Neural-network predictions for possibly hypothetical materials.

When Ba$_2$La$_2$Mg$_5$Ag$_5$Au$_{10}$ in Amm2 is calculated with ML-r²SCAN, the plasma energy is 3.7 eV. We ran ML-r²SCAN on Ti$_4$SnC$_2$Se in P$\bar{6}$m2 and found that its plasma energy is 3.5 eV. We ran ML-r²SCAN+rVV10 on La$_6$Ge$_2$BiSe$_3$ in C2/m and found that its plasma energy is 2.6 eV. When Ti3Ni in P4/mmm is calculated with ML-r²SCAN, the plasma energy is 3.5 eV. We ran ML-r²SCAN on LaY5Au6 in Cmmm and found that its plasma energy is 4.6 eV. When Sc$_{24}$Ni$_6$IrAu$_2$ in P3m1 is calculated with ML-r²SCAN, the plasma energy is 1.2 eV. We ran ML-r²SCAN+rVV10 on La$_{15}$Ni$_{14}$Ge$_7$C$_9$ in P4bm and found that its plasma energy is 1.7 eV. When GeTe$_2$ (germanium ditelluride) in P$\bar{3}$m1 is calculated with ML-r²SCAN+D4, from the Fermi surface, the directionally averaged Drude plasma energy is 6.3 eV.